Machine-learning estimates, not calculations

formula & method & remark & W_sep [J m⁻²] \\
\hline
CdSnAs2 (101) [I-42d]/Bi2MgO6 (101) [P42/mnm] interface & surrogate r2SCAN+rVV10 & - & 1.82 \\
YZn (100) [Pm-3m]/Gd3NbO7 (010) [Cmcm] interface & surrogate r2SCAN+rVV10 & this method failed a lab check: work of separation & 1.43 \\
C2/m As2Te3(001) on I-42d AgInTe2(110) & surrogate r2SCAN+rVV10 & - & 0.32 \\
LuIr2 (111) [Fd-3m]/Co2FeAl (111) [Fm-3m] interface & surrogate r2SCAN+rVV10 & - & 3.89 \\
I4/mmm Rb2HgO2(001) on P4mm BaTiO3(110) & surrogate r2SCAN+rVV10 & - & 0.34 \\
NbFeSb (100) [F-43m]/Ba2ZrO4 (001) [I4/mmm] interface & surrogate r2SCAN+rVV10 & - & 1.47 \\
Fm-3m PrH2(110) on Fd-3m ZnAl2O4(100) & surrogate r2SCAN+rVV10 & this method failed a lab check: work of separation & 2.49 \\
Fm-3m BaF2(111) on P-6m2 GaSe(0001) & surrogate r2SCAN+rVV10 & - & 0.22 \\
W (100) [Im-3m]/PtCoO2 (11-20) [R-3m] interface & surrogate r2SCAN+rVV10 & - & 4.29 \\
Co2Si (001) [Pnma]/Cu (110) [Fm-3m] interface & surrogate r2SCAN+rVV10 & - & 3.41 \\
R-3m NaTlO2(10-14) on I4/mcm BaTe2(112) & surrogate r2SCAN+rVV10 & - & 0.69 \\
LiPd (0001) [P-6m2]/Y3TaO7 (110) [C2221] interface & surrogate r2SCAN+rVV10 & this method failed a lab check: work of separation & 1.43 \\